a-Si71H29 (ρ = 2.319 g/cm³) by ML-r²SCAN+rVV10 (remark: a learned potential made the glass) → elastic modulus (E) 101 GPa
Al2TeSe2 (Cc), Pd_Al by an ML model of the study of a defect (r²SCAN+rVV10, against HSE06's band edges, with one trapped carrier's self-interaction removed) (remark: further charges may be stable) → ΔE_f of the defect at midgap under optimal growth conditions for its formation 1.77 eV